Surrogate-model predictions for real and hypothetical materials (not calculations).

[ML-r2SCAN+rVV10] MgB2(10−11)–Zn(0001) interface (remark: this method failed a lab check): W_sep = 1.71 J/m²
[ML-DFT (r2SCAN)] ScAgSrSe3 (P21/m): static relative permittivity = 17.4
[ML-r2SCAN+rVV10 with HSE06 band edges] TeO2(101)–Ba(110) interface: Schottky barrier to the conduction band = 1.21 eV
[an ML model of a dielectric-dependent hybrid + spin-orbit coupling] junction between SrZrO3 and Sr0.5Ca0.5Sn0.25Ti0.75O3 on K0.5Na0.5Ta0.5Nb0.5O3(001) (remark: this method failed a lab check): conduction band offset ΔEc (positive if lower in SrZrO3) = -1.56 eV
[ML-HSE06 + spin-orbit coupling] junction between InGaSb (In fraction 0.3125) and In0.375Al0.4375Ga0.1875Sb on GaSb(001) (remark: this method failed a lab check): conduction band offset ΔEc (positive if lower in In0.3125Ga0.6875Sb) = 0.45 eV
[ML-r2SCAN+rVV10] PtAl(100) [P213]/Y3Ge4(001) [Cmcm] (remark: this method failed a lab check): W_sep = 2.28 J/m²
[ML-r2SCAN with HSE06 band edges] GaN(10-10) with a Hf2Au overlayer (remark: this method failed a lab check): Schottky barrier to the conduction band = 0.62 eV
[ML-DFT (r2SCAN)] crystalline Hf3TaC4 deposited on a-HfO2 (remark: a learned potential made the glass): W_sep (unrelaxed) = 1.99 J/m²